Machine-learning estimates.

ML-r2SCAN+rVV10 run on two-layer NaB(SH)4 (remark: this method failed a lab check) finished: work of separation = 0.30 J/m²
ML-r2SCAN+rVV10 run on ZrO2 (111) [Fm-3m] covered by LaAlO3 (11-20) [R-3c] (remark: this method failed a lab check) finished: work of separation = 1.9 J/m²